Compound	Symmetry	System	Theory	Remark	Result
Mg5BaAs4	P-3m1, No. 164	substitutional Fe on the Mg site (Fe_Mg), in the growth limit that most favours this defect	ML-r²SCAN with HSE06 band edges	further charges may be stable	ΔH_f (E_F = E_VBM + E_g/2) 0.96 eV
Nb2MgO6	Pbcn, No. 60	substitutional Cl on the O site (Cl_O), in the growth limit that most favours this defect	ML-r²SCAN with HSE06 band edges	further charges may be stable	ΔH_f (E_F = E_VBM + E_g/2) 0.91 eV
YGa3B4O12	R32, No. 155	substitutional N on the O site (N_O), in the growth limit that most favours this defect	ML-r²SCAN with HSE06 band edges	further charges may be stable	ΔH_f (E_F = E_VBM + E_g/2) 2.15 eV
HgCuAgSiSe4	I-4, No. 82	substitutional Sm on the Hg site (Sm_Hg), in the growth limit that most favours this defect	ML-r²SCAN with HSE06 band edges	further charges may be stable	ΔH_f (E_F = E_VBM + E_g/2) 1.03 eV
MoRbS2	P2_1/m, No. 11	substitutional N on the S site (N_S)	an ML model of the study of a defect (r²SCAN+rVV10, against HSE06's band edges, with one trapped carrier's self-interaction removed)	further charges may be stable	defect formation energy E_f (E_F at midgap, most favorable chemical potentials) 1.77 eV
SrWS4	Amm2, No. 38	antisite W on the Sr sublattice (W_Sr), in the growth limit that most favours this defect	ML-r²SCAN+rVV10 with HSE06 band edges	further charges may be stable	ΔH_f (E_F = E_VBM + E_g/2) 3.33 eV
ordered Sb2Se1.5S1.5	Pmc2_1, No. 26	substitutional F on the Se site (F_Se), in the growth limit that most favours this defect	ML-r²SCAN+rVV10 with HSE06 band edges	further charges may be stable	ΔH_f (E_F = E_VBM + E_g/2) 0.33 eV
CdSe	F-43m, No. 216	substitutional As on the Se site (As_Se), in the growth limit that most favours this defect	ML-r²SCAN+rVV10 with HSE06 band edges	further charges may be stable	ΔH_f (E_F = E_VBM + E_g/2) 0.95 eV
GaAgS2	I-42d, No. 122	substitutional Sn on the Ga site (Sn_Ga), in the growth limit that most favours this defect	ML-r²SCAN with HSE06 band edges	further charges may be stable	ΔH_f (E_F = E_VBM + E_g/2) 0.50 eV
Cu2CdSiSe2S2	C2	P on S's site, in the growth that favours it most	ML-r²SCAN with HSE06 band edges	further charges may be stable	ΔH_f (E_F = E_VBM + E_g/2) 0.91 eV
ordered Hf0.25Zr0.75O2	I-42m, No. 121	substitutional Sc on the Hf site (Sc_Hf), in the growth limit that most favours this defect	ML-r²SCAN with HSE06 band edges	further charges may be stable	ΔH_f (E_F = E_VBM + E_g/2) -0.10 eV
ScAgP2S6	P-31c, No. 163	substitutional Se on the S site (Se_S), in the growth limit that most favours this defect	ML-r²SCAN+rVV10 with HSE06 band edges	further charges may be stable	ΔH_f (E_F = E_VBM + E_g/2) 0.05 eV
SnBeAs2	I-42d, No. 122	substitutional Al on the Sn site (Al_Sn), in the growth limit that most favours this defect	ML-r²SCAN with HSE06 band edges	further charges may be stable	ΔH_f (E_F = E_VBM + E_g/2) -0.19 eV
Zn2CdHgO4	I-42m, No. 121	substitutional Ga on the Hg site (Ga_Hg), in the growth limit that most favours this defect	ML-r²SCAN+rVV10 with HSE06 band edges	further charges may be stable	ΔH_f (E_F = E_VBM + E_g/2) -0.90 eV
PbBaSi2O6	P2_1, No. 4	substitutional La on the Ba site (La_Ba), in the growth limit that most favours this defect	ML-r²SCAN with HSE06 band edges	further charges may be stable	ΔH_f (E_F = E_VBM + E_g/2) 0.10 eV
ZnHgMg2Se4	I-42m, No. 121	substitutional Y on the Hg site (Y_Hg), in the growth limit that most favours this defect	ML-r²SCAN+rVV10 with HSE06 band edges	further charges may be stable	ΔH_f (E_F = E_VBM + E_g/2) 0.94 eV